Estimates, from a fitted model

# ML-estimated atomic volume [Å^3]
F28K2Sr2WZr4 15.98
FH2NaO5SnTe2 14.42
CuPdTe2 22.1
NaRbS2O7 14.79
SrSm2SnO5 15.83
Ag3SbSe4 26.0
K11O3 47.7
ZnB2Rh2 10.76
Ca(AuGa)2 19.90
Al2Ni2H8P2Cl2O7 11.41
calcium erbium sulfide (CaEr2S4) 23.3
LiEuAs 22.9
Nb10Ga7 16.71
H5B6Ga 10.84
Na3Ca4S2O12 13.09
Ba4Fe4O11 13.73
P21/c CaH6O8Si2 9.42
P-421m Sr2Sb6Rh7 20.6
C2/c Cu3SiH6C2S4N 13.63
CsY0.94In0.06I4 45.7
C2 CsLi2Sr6B5O15 13.40
BaLu10Sn12 26.2
magnesium indium telluride (MgIn2Te4) 34.4
CsIn4As4O19 15.13
CoPK4ClO3 21.8
Sr4Mn3Mo2P4O21 13.20
Pm-3m NbTc 15.87
Pnma KCaSb 36.1
ErAl5Ni 17.18
CaCl3Se2 27.7